Estimates, from a fitted model

# ML-estimated thermal conductivity [W/(m K)]; ML-estimated formation enthalpy [eV per atom]
Mg0.94Zn0.06SiN2Yb0.02O0.03: 15.5, -1.40
monoclinic BrCl (P2_1/c): 1.21, -0.12
orthorhombic CrAs2 (Pnnm): 6.6, -0.22
SiMgAg2Se4: 0.399, -0.63
RbBiSeO: 0.72, -1.12
CeAsS4Ba (Pnma): 0.78, -1.71
Rb2Hf2Hg3S8: 0.55, -1.11
FeZnTe2: 4.45, -0.32
CaHfS3: 1.82, -2.04
ScYAg2Cl8: 0.58, -1.89
DyNdCu4: 20.5, -0.25
Al0.8B0.2N: 12.6, -1.50
RbMgI3: 0.52, -1.48
Tm6FeSn2: 1.52, -0.54
V3Hg: 7.9, 0.03
Zr0.6Y0.4O1.926: 2.57, -3.84